According to ML-r2SCAN with HSE06 band edges, a H(i) center in Cu3Y3Sb4 (I-43d) (remark: further charges may be stable) has a trap level Et − Ev (+1/0) of 0.6 eV. At the ML-r2SCAN with HSE06 band edges level, an O(i) center in Mo2Er2IBrO8 (P-1) (remark: further charges may be stable; 4f levels left out) shows a trap level Et − Ev (+1/0) of 0.4 eV. According to ML-r2SCAN with HSE06 band edges, a Se(Ge) center in GeS2 (I-42d) (remark: further charges may be stable) has a trap level Et − Ev (+1/0) of 1.1 eV. According to ML-HSE06, an O(i) center in columbite Nb2MgO6 (remark: further charges may be stable) has a trap level Et − Ev (+1/0) of 1.5 eV. At the ML-DD-RSH-CAM level, a H(i) center in Au2Se3O10 (Cmc21) (remark: further charges may be stable) shows a trap level Et − Ev (+1/0) of 3.0 eV. At the ML-DD-RSH-CAM level, an As(i) center in CsAsSe2 (Pbca) (remark: further charges may be stable) shows a trap level Et − Ev (+1/0) of 1.2 eV. According to ML-HSE06, a Bi(Si) center in SnTiCa2Si2O10 (P-1) (remark: further charges may be stable) has a trap level Et − Ev (+1/0) of 2.9 eV. According to ML-r2SCAN with HSE06 band edges, a Na(i) center in BiNaTe2 (Fd-3m) (remark: further charges may be stable) has a trap level Et − Ev (+1/0) of 1.6 eV.